This document contains no calculations or measurements, only machine-learned estimates of what each named method would give. Some random noise has been added.

Turning to the Ta (110)-on-TiO2-terminated SrTiO3 (001) interface carrying N impurities at 6.6e14 cm⁻² (remark: this method failed a lab check: a work of adhesion's change between two substrates), the surrogate r²SCAN+rVV10 film-substrate work of separation (including relaxation, with the impurity remaining on the surface where it is more stable) amounts to 1.8 J/m2.
The film-substrate work of separation (including relaxation, with the impurity remaining on the surface where it is more stable) that surrogate r2SCAN assigns to the interface between Co (0001) and Y2SiO5 (001) containing 0.29 ML of F (remark: not checked against measurements) is 1.5 J/m2.
Q: What is the surrogate r²SCAN+rVV10 separation energy per unit area (after relaxation, impurity kept on the side that minimizes the energy) for CuZn (110)/CoSi (110) with 9.2 S atoms per square nanometre between film and substrate (remark: this method has passed no lab check, and failed one on pairs that react)? A: 1.49 J/m2.
Here the relaxed separation work for a film of Bi (0001) on LaScO3 (010) with 3.8 atoms/nm² of B at the interface (remark: not checked against measurements) is given by surrogate r2SCAN as 0.8 J/m2.
In the case of a film of Bi (0001) on CoSi2 (111) with 7.4 atoms/nm² of Zr at the interface (remark: not checked against measurements), the work of adhesion (energy per area to part the interface into relaxed surfaces, leaving the impurity where the energy is lower) from surrogate r2SCAN is 1.8 J/m2.
Using surrogate r2SCAN, we find that the relaxed interfacial work of separation for an overlayer of La (111) on PdSi (011) with O at a coverage of 1/2 ML at the buried interface (remark: not checked against measurements) is 2.0 J/m2.
Density functional theory with surrogate r²SCAN+rVV10 puts the relaxed work of adhesion for the Mg (0001)/TiC (001) interface after the addition of 11.7 atoms of O per square nanometre (remark: this method has passed no lab check, and failed one on pairs that react) at 0.6 J/m2.
For the relaxed interfacial work of separation of a film of Mo (110) on Sr-terminated SrZrO3 (101) with F at a dose of 1.2e15 cm^-2 at the interface (remark: not checked against measurements), surrogate r2SCAN yields 0.8 J/m2.
According to surrogate r²SCAN+rVV10, the work of adhesion (energy per area to part the interface into relaxed surfaces, leaving the impurity where the energy is lower) for the Nb (110)/polar orthorhombic hafnia-structured HfO2 (210) boundary decorated with 7.9 atoms of F per square nanometre (remark: this method failed a lab check: a work of adhesion's change between two substrates) equals 1.2 J/m2.
Note that the surrogate r²SCAN+rVV10 relaxed separation energy per unit area for an overlayer of Pt (111) on β-gallia-structured Ga2O3 (100) with a sheet density of 7.6e14 Si atoms per cm² at the buried interface (remark: this method failed a lab check: a work of adhesion's change between two substrates) is 0.6 J/m2.
The surrogate r2SCAN prediction for the relaxed interfacial work of separation of an overlayer of Pb (111) on B-terminated TaB2 (0001) with 4.0 atoms/nm² of S at the buried interface (remark: not checked against measurements) is about 0.50 J/m2.
Method: surrogate r²SCAN+rVV10; property: relaxed interfacial work of separation; structure: Sc (0001)/TaN-terminated ε-TaN-structured TaN (0001) with F at a dose of 4.3e14 cm^-2 between film and substrate (remark: this method has passed no lab check, and failed one on pairs that react); value: 4.41 J/m2.
For the work of separation for RuAl (110) deposited over 4.8e14 atoms/cm² of F on CaF2 (110) (remark: this method failed a lab check: a work of adhesion's change between two substrates), the surrogate r²SCAN+rVV10 value is 0.6 J/m2.
Within surrogate r2SCAN, the work of adhesion (energy per area to part the interface into relaxed surfaces, leaving the impurity where the energy is lower) for the interface between Pd (111) and polar orthorhombic hafnia-structured ZrO2 (210) containing 0.19 ML of S (remark: not checked against measurements) comes to about 0.6 J/m2.
With exchange and correlation described by surrogate r2SCAN, the film-substrate work of separation (including relaxation, with the impurity remaining on the surface where it is more stable) for an overlayer of Sn (100) on RuB2 (210) with Cr at 11.1 atoms per nm² at the buried interface (remark: not checked against measurements) is about 2.53 J/m2.
